1. nitrogen in rhodium at 400 K: ML-r2SCAN meta-GGA free energy of grain boundary segregation -0.96 eV
2. Sc7GaN8 (F-43m), (111) surface: an ML model of the study of adsorption in HSE06 (starting from r²SCAN's structures) HSE06 adsorption energy of CO -1.83 eV
3. ZrTlRbTe3 (P21/c): ML-r2SCAN meta-GGA shear modulus μ 9.0 GPa
4. GaSb0.3125As0.6875/In0.125Ga0.875As0.75Sb0.25, strained to In0.625Al0.375As (001): ML-HSE06+SOC (remark: this method failed a lab check) conduction band lineup (In0.125Ga0.875As0.75Sb0.25 measured from GaAs0.6875Sb0.3125) -0.09 eV
5. (11-21) NiPdEr surface (P-62m): ML-r2SCAN meta-GGA energy of hydrogen adsorption with the regularized-restored SCAN (r²SCAN) functional -0.84 eV
6. single-layer α-In2Se3 (octahedral indium down) on an arsenic(0001) electrode: ML-r²SCAN+rVV10 with HSE06 band edges (remark: this method failed a lab check) Schottky barrier height for electrons -0.32 eV
7. Si27B4.8Al2.8O65.4 glass: ML-r²SCAN+rVV10 (remark: a learned potential made the glass) dens. 2.19 g/cm^3
8. (101) Ir4La4Sr surface (I4/m): ML-r2SCAN meta-GGA vacuum work function 2.50 eV
9. Ge0.9375Sn0.0625/In0.75Al0.25P on Ge(001): ML-HSE06+SOC (remark: this method failed a lab check) conduction band lineup (In0.75Al0.25P measured from Ge0.9375Sn0.0625) 0.27 eV
10. In2SeSBrCl (Pm): ML-r²SCAN+rVV10 formation energy -0.92 eV per atom
11. In3AgSb2S2 (Fmm2): ML-HSE06+D3 formation energy -0.28 eV per atom
12. β-AlGa0.75In0.25O3/β-Al0.5In0.25Ga1.25O3, strained to β-Al0.25Ga1.75O3 (001): an ML model of a dielectric-dependent hybrid+SOC (remark: this method failed a lab check) valence band lineup (β-AlIn0.25Ga0.75O3 measured from β-Al0.5In0.25Ga1.25O3) -0.20 eV
13. Ga18Mg4Ca8Se3O36 (I-43m): ML-HSE06 hybrid DFT predicted VBM–CBM gap 3.68 eV
14. diyttrium carbide (10-14) grown on tungsten carbide (10-10): ML-r²SCAN+rVV10 (remark: this method failed a lab check) work of separation W_sep 3.09 J/m2
15. arsenic-tellurium-selenium glass (38 at.% As, 36 at.% Te and 26 at.% Se): ML-r²SCAN+rVV10 (remark: a learned potential made the glass) dens. 5.02 g/cm^3
16. InLa3CaSrO8 (Amm2): ML-HSE06 hybrid DFT predicted VBM–CBM gap 4.25 eV